Predictions of a model fitted to DFT (not first-principles results).

Crystal  Space group  Case  Functional  Remark  Result
interface between a-Ga0.7Ti0.3O1.65 and GaSb  -  -  ML-r2SCAN with hybrid band edges  a learned potential made the glass; this method failed a lab check  electron barrier 1.01 eV
SrCu2Zn3  #191  (11-20) surface  ML-RPBE  -  adsorption energy of H by RPBE -0.22 eV
Ba2Rh2InSi  P4mm  -  ML-r2SCAN+rVV10  -  plasma frequency 2.61 eV
non-crystalline Zr44Ga13Se43  -  -  ML-r2SCAN+rVV10  a learned potential made the glass  density 5.91 g/cm³
a-ZrO2 covered by Ga3V  -  -  ML-r2SCAN meta-GGA  a learned potential made the glass; this method failed a lab check  effective work function 3.99 eV
GaRhZrO5  #55  -  ML-r2SCAN+U and HSE06  -  static permittivity 14.9
a-ZrO2 covered by Ti3Co  -  -  ML-r2SCAN meta-GGA  a learned potential made the glass; this method failed a lab check  effective work function 3.74 eV
Eu7GdEr8La16  R-3m  -  ML-r2SCAN+rVV10  -  shear modulus 17.2 GPa
amorphous Sb21Ga9Se36Te34  -  -  ML-r2SCAN+rVV10  a learned potential made the glass  density 5.38 g/cm³
ordered PbZr0.5Ti0.5O3  #160  Na_Zr, in the growth that favours it most  ML-r2SCAN with HSE06 band edges  further charges may be stable  formation energy with Fermi level in mid gap -0.23 eV
MoPd3F9  Cc  -  ML-r2SCAN+U  -  energy of formation -1.76 eV per atom
Ag2Tl2GeS6  Imm2  -  ML-r2SCAN+rVV10  -  mean lattice thermal conductivity with one isotope of each element at 300 K by the Boltzmann equation in r2SCAN 0.41 W/(m K)
GaAs0.6875Sb0.3125/GaAs0.75Sb0.25 on InP(110)  -  -  ML-HSE06 + SOC  this method failed a lab check  hole barrier from the first layer into the second 0.03 eV
Pt2GeS6  #12  V_S  ML-HSE06 hybrid DFT  further charges may be stable  transition level above valence band (0/-1) 1.61 eV
N solute in Au at 600 K  -  -  ML-r2SCAN meta-GGA  -  free energy of segregation to grain boundaries -0.33 eV
AlSb0.1875P0.8125/GaN heterojunction, pseudomorphic on GaAs(001)  -  -  ML-HSE06 + SOC  this method failed a lab check  electron barrier from the first layer into the second 0.12 eV
cubic YZn(110)/cubic Th(111) junction  -  -  ML-r2SCAN+rVV10  this method failed a lab check  work of separation 2.25 J/m²
amorphous Si54Y27Ti19 oxide  -  -  an ML model of a learned potential  -  density 3.34 g/cm³
KBa2IrO6  #5  -  ML-r2SCAN meta-GGA  -  mean electron mass 9.1 electron masses
Cd3Ti on amorphous Al2O3  -  -  ML-r2SCAN meta-GGA  a learned potential made the glass  unrelaxed work of separation 0.98 J/m²
AlSb0.5625As0.4375/In0.1875Al0.0625Ga0.75As0.125Sb0.875 heterojunction, pseudomorphic on InAs(001)  -  -  ML-HSE06 + SOC  this method failed a lab check  hole barrier from the first layer into the second -0.57 eV
Cs2NbOCl5  I4mm  -  ML-r2SCAN+rVV10, averaged at 300 K  -  mean hole mass 2.73 mₑ
a-HfO2 covered by crystalline IrV, interfacial oxygen 4.5 nm⁻²  -  -  ML-r2SCAN meta-GGA  a learned potential made the glass; this method failed a lab check  effective work function 4.69 eV
cubic NdSe(100) contact to orthorhombic BaSi2O5(100)  -  -  ML-r2SCAN+rVV10 with HSE06 band edges  this method failed a lab check; 4f levels left out  electron barrier 1.01 eV